# Approximate values from a learned model for possibly hypothetical materials

With ML-r²SCAN+rVV10 with HSE06 band edges, we obtain for a NaYS₂(0001) (R-3m)/WSe₂(0001) (P6₃/mmc) junction a valence band offset (NaYS₂ relative to WSe₂) of 0.55 eV.